Estimates from a network trained on simulations for possibly hypothetical materials (not first-principles results).

| compound | method | remark | Young's modulus [GPa] |
|---|---|---|---|
| Al0.15Ge0.23Se0.62 glass | ML-r2SCAN+rVV10 | a learned potential made the glass | 24 |
| Si0.18N0.26O0.12H0.44 glass (2.462 g/cm3) | ML-r2SCAN+rVV10 | a learned potential made the glass | 118 |
| Nb0.75Ca0.25O2.125 glass | ML-r2SCAN+rVV10 | a learned potential made the glass | 69 |
| Sn0.43Zr0.3Si0.16Hf0.11O2 glass | ML-r2SCAN+rVV10 | a learned potential made the glass | 119 |
| Hf0.52Sn0.48O2 glass | ML-r2SCAN+rVV10 | a learned potential made the glass | 138 |
| Zn0.76Ta0.24O1.36 glass | ML-r2SCAN+rVV10 | a learned potential made the glass | 91 |
| amorphous La68B18Al14 oxynitride with 21% N | ML-r2SCAN+rVV10 | a learned potential made the glass | 77 |
| amorphous Si71Al19Fe10 oxide | ML-r2SCAN+rVV10 | a learned potential made the glass | 72 |
| C-H glass (38 at.% H, balance C, 1.680 g/cm3) | ML-r2SCAN+rVV10 | a learned potential made the glass | 91 |
| W0.7P0.3O2.85 glass | ML-r2SCAN+rVV10 | a learned potential made the glass | 40 |
| Ti0.65Ga0.18Pb0.17O1.74 glass | ML-r2SCAN+rVV10 | a learned potential made the glass | 91 |
| Co0.48Al0.12Ge0.15P0.25 glass | ML-r2SCAN | a learned potential made the glass; the modulus is about 15% above a fully relaxed glass's | 150 |
| amorphous Ge32S27Te27Se14 | ML-r2SCAN+rVV10 | a learned potential made the glass | 19 |
| HfAlZrOxNy glass (Hf:Al:Zr = 64:31:5, O:N = 69:31) | ML-r2SCAN+rVV10 | a learned potential made the glass | 163 |
| amorphous Al69Hf31 oxynitride with 50% N | ML-r2SCAN+rVV10 | a learned potential made the glass | 178 |
| Ge0.08Te0.64Se0.28 glass | ML-r2SCAN+rVV10 | a learned potential made the glass | 18 |
| H-Si-C glass (35 at.% Si and 26 at.% C, balance H, 2.104 g/cm3) | ML-r2SCAN+rVV10 | a learned potential made the glass | 115 |
| SiBOxNy glass (Si:B = 78:22, O:N = 48:52) | ML-r2SCAN+rVV10 | a learned potential made the glass | 145 |
| amorphous Zn84Sn16 oxide | ML-r2SCAN+rVV10 | a learned potential made the glass | 100 |
| Pb0.73W0.19Bi0.08O1.42 glass | ML-r2SCAN+rVV10 | a learned potential made the glass | 30 |
| non-crystalline Mo0.6Ni0.26P0.14 | ML-r2SCAN | a learned potential made the glass; the modulus is about 15% above a fully relaxed glass's | 180 |
| Ga0.43Se0.57 glass | ML-r2SCAN+rVV10 | a learned potential made the glass | 41 |
| In–S glass (10 at.% In and 90 at.% S) | ML-r2SCAN+rVV10 | a learned potential made the glass | 14 |
| Ga0.47In0.36W0.17O1.755 glass | ML-r2SCAN+rVV10 | a learned potential made the glass | 90 |
| non-crystalline W0.56Ni0.31Ta0.13 | ML-r2SCAN | a learned potential made the glass; the modulus is about 15% above a fully relaxed glass's | 193 |
| carbon-hydrogen glass (50 at.% C and 50 at.% H, 2.452 g/cm3) | ML-r2SCAN+rVV10 | a learned potential made the glass | 388 |
| amorphous Al63Mg37 oxynitride with 10% N | ML-r2SCAN+rVV10 | a learned potential made the glass | 145 |
| SiAlOxNy glass (Si:Al = 72:28, O:N = 27:73) | ML-r2SCAN+rVV10 | a learned potential made the glass | 213 |
| non-crystalline Bi0.77C0.23 (2.516 g/cm3) | ML-r2SCAN+rVV10 | a learned potential made the glass | 55 |
| amorphous Bi29Te71 | ML-r2SCAN+rVV10 | a learned potential made the glass | 21 |
| non-crystalline Co0.39Hf0.32Zn0.29 | ML-r2SCAN | a learned potential made the glass; the modulus is about 15% above a fully relaxed glass's | 108 |
| SiZnOxNy glass (Si:Zn = 63:37, O:N = 89:11) | ML-r2SCAN+rVV10 | a learned potential made the glass | 81 |